Surrogate-model predictions

Crystal & Method & Remark & Result \\
\hline
Ga(010) bonded to W$_{5}$Si$_{3}$(101) & ML-r2SCAN+rVV10 & this method has passed no lab check, and failed one on pairs that react & separation work 2.97 J/m2 \\
MgB$_{4}$(001) with a Ni(111) overlayer & ML-r2SCAN+rVV10 & this method failed a lab check: work of separation & ideal work of separation (W$_{sep}$) 3.64 J/m2 \\
SnO(001) with an Ir(111) overlayer & ML-r2SCAN+rVV10 & this method failed a lab check: work of separation & ideal work of separation (W$_{sep}$) 2.06 J/m2 \\
MnTiO$_{3}$(0001) with a HoTe(100) overlayer & ML-r2SCAN+rVV10 & this method failed a lab check: work of separation & ideal work of separation (W$_{sep}$) 1.37 J/m2 \\